These calculated values have been blurred a little, so none is exact.

For the Si_Hf-Ca_Hf associate in monoclinic HfO2 (P21/c) (remark: the host may rearrange around Ca_Hf–Si_Hf(0)), the trap level E_t − E_v (0/−2) expected from approximate DFT-r2SCAN is 1.0 eV.
Our approximate DFT-HSE06 estimate of the association energy (positive means attraction) for F_O^{•} + H_i^{•} + 2 e⁻ ⇌ (F_O-H_i)^{×} for the H_i-F_O associate in β-Ga2O3 is 0.33 eV.
Density functional theory with approximate DFT-HSE06 puts the barrier to long-range migration in three dimensions for diffusion of interstitial cobalt in rock-salt MgO (1+ charge state, unpaired electrons: 2) at 0.14 eV.
Using approximate DFT-r2SCAN, we find that the band offset shift (Al0.5Ga0.5As − GaAs) for Al- or Ga-site Sc at the Al0.5Ga0.5As-on-GaAs(001) interface (sheet concentration of 0.78×10¹⁴ atoms/cm²) is about 0.01 eV.
Checked the approximate r²SCAN+rVV10 with HSE06 band edges electron barrier from the bottom layer into the top layer for monolayer MoSTe stacked on monolayer MoSSe and got 0.50 eV.
The approximate DFT-HSE06 value of the trap depth E_c − E_t (+1/−1) for the Ge_Al-B_Al associate in wurtzite AlN (P63mc) is 1.15 eV.
Approximate DFT-HSE06 predicts the energy of an interstitial at the interface relative to the main interface site for the Si0.75Ge0.25/Si(110) heterojunction with Li incorporated interstitially at the interface (sheet concentration of 1.19×10¹⁴ atoms/cm²) (remark: the alloy is an ordered stand-in) to be -0.02 eV.
At the approximate r²SCAN+rVV10 with HSE06 band edges level, the hole barrier from the bottom layer into the top layer for monolayer MoSi2N4 stacked on monolayer WTeSe (remark: this method failed a lab check: barrier for holes) is about 0.4 eV.
For reference, the approximate DFT-r2SCAN upper bound to the energy barrier for migration in three dimensions for diffusion of interstitial helium in wurtzite AlN (neutral charge state) is 2.1 eV.
We report the approximate DFT-r2SCAN vacancy formation energy for Pd migration by the vacancy mechanism in Nb (Im-3m, bcc, on Nb's site, paired with a vacancy of Nb) as about 3.18 eV.
The barrier to long-range migration in three dimensions obtained with approximate DFT-r2SCAN for migration of the Mn_Ni–V_Ni pair in orthorhombic NiSi is about 2.6 eV.
